Compound  Symmetry  Method  Remark  Result
orthorhombic Sc<sub>2</sub>SeTe<sub>2</sub>  Fddd, no. 70  ML-DFT (r2SCAN)  -  shear modulus 30 GPa
orthorhombic Cu<sub>10</sub>HfLa  Pmmm, no. 47  ML-DFT (r2SCAN)  -  shear modulus 44 GPa
orthorhombic HgAg<sub>48</sub>S<sub>23</sub>  Amm2, no. 38  ML-HSEsol  -  estimated band gap 1.2 eV
Ir(111) on N-ended Ta2N(−12−11) (ε-Fe2N structure)  -  ML-r2SCAN+rVV10  this method failed a lab check  work of separation 4.3 J/m²
rhombohedral Nd<sub>3</sub>La<sub>9</sub>As<sub>4</sub>O<sub>12</sub>  R-3m, no. 166  ML-DFT (r2SCAN)  -  mean electron mass 0.8 electron masses
I4/mmm K2HgO2(001) on I4/mmm BaO2(001)  -  ML-r2SCAN+rVV10 with HSE06 band edges  -  valence offset (film less substrate) 0.5 eV
In<sub>0.25</sub>Al<sub>0.125</sub>Ga<sub>0.625</sub>N/In<sub>0.0625</sub>Al<sub>0.8125</sub>Ga<sub>0.125</sub>N heterostructure grown on HgO(0001)  -  ML-HSE06 + spin-orbit coupling  this method failed a lab check  electron barrier from the first layer into the second 1.1 eV
SrBr2·2H2O  C2/c  ML-DFT (r2SCAN)  -  estimated band gap 5.1 eV